Surrogate-model predictions

We ran ML-HSE06 on C on O's site next to Ca on In's site in bixbyite In2O3 [Ia-3] (remark: shallow levels aren't counted) and found that its +5/+3 level, VBM-referenced is 2.01 eV.
When the nearest-neighbour configuration of the Sr-on-Al substitution and the C_Al substitutional defect in alpha-Al2O3 is calculated with ML-estimated HSE06, the binding energy of the complex formed via C_Al(0) + Sr_Al(-1) → C_Al–Sr_Al(-1) is 0.89 eV.
We ran ML-HSE06 on the Ge_Al-Nb_Al pair in wurtzite AlN and found that its complex binding energy, Ge_Al(+1) + Nb_Al(+2) → Ge_Al–Nb_Al(+3) is -1.05 eV.
When O at an interstitial site immediately neighbouring the Ba-on-La substitution in hexagonal La2O3 [P-3m1] is calculated with ML-predicted HSE06, the equilibrium binding energy at mid-gap is 0.23 eV.
We ran ML-predicted HSE06 on the Fe_Si-V_Ge pair in zinc-blende SiGe (an ordered alloy) and found that its binding energy (positive if they attract) (between neutral defects) is 1.38 eV.
We ran ML-predicted HSE06 on Te on As's site next to interstitial Co in c-BAs and found that its binding energy (positive if they attract) (between neutral defects) is 0.2 eV.
We ran ML-HSE06 on the As_Sr-Na_Sr complex in tetragonal SrTiO3 [I4/mcm] (remark: shallow levels aren't counted) and found that its thermodynamic charge transition level (0/-2) from the valence band is 2.83 eV.
We ran estimated HSE06 on a complex of substitutional magnesium on the silicon sublattice and tellurium in place of one silicon atom in 4H-SiC and found that its binding energy (positive if they attract) (Mg_Si(-2) + Te_Si(0) → Mg_Si–Te_Si(-2)) is 0.43 eV.